Machine-learning estimates, not calculations

Compound & Case & Method & Result \\
\hline
zincblende BAs & pair made of a La atom occupying a B lattice site and H at an interstitial site & ML-estimated HSE06 & Eb (La(B)× + Hᵢ• ⇌ (La(B)–Hᵢ)•, energy released on pairing) 0.77 eV \\
low quartz (SiO₂) & pair made of a vacancy on the Si sublattice and Na at an interstitial site & estimated HSE06 & Eb (V(Si)′′ + Naᵢ• ⇌ (V(Si)–Naᵢ)′, energy released on pairing) 3.93 eV \\